| compound | space group | functional | bulk modulus [GPa] |
|---|---|---|---|
| HfAg8Ge3Se4S8 | Cm, No. 8 | ML-r²SCAN | 47.0 |
| Bi2TmCsTe5 | Pnma, No. 62 | ML-r2SCAN+rVV10 | 26.0 |
| HfGeN2 | R-3m, No. 166 | ML-GGA-PBEsol | 186 |
| Cr2TiSi6 | C222, No. 21 | ML-r²SCAN | 180 |
| Sc3P2 | Pnma, No. 62 | ML-r²SCAN | 98 |
| CrSCl4 | I4, No. 79 | ML-r2SCAN+rVV10 | 13.7 |
| Tb4Y6SiBiTe15 | P1, No. 1 | ML-r2SCAN+D4 | 38.7 |
| Cu4Mg2La3 | C2/m, No. 12 | ML-r²SCAN | 51.1 |
| CsSrY6Sn4Te2Pt5 | P4/mmm, No. 123 | ML-r²SCAN | 51.8 |
| C20H22I2N2O2 | P-1, No. 2 | ML-r2SCAN+rVV10 | 12.2 |
| CoPdZn2 | I4/mmm | ML-r²SCAN | 149 |
| Zn6Ti26Sb2P | P-3m1, No. 164 | ML-GGA-PBEsol | 124 |
| NbTa3Sb4O16 | P-1, No. 2 | ML-r²SCAN | 79 |
| SnCa7Al7HgSb8O48 | C2, No. 5 | ML-r2SCAN+U | 131 |
| Ga5Ag3Sc2 | P-4m2, No. 115 | ML-r²SCAN | 89 |
| V4P3 | C2/m, No. 12 | ML-GGA-PBEsol | 200 |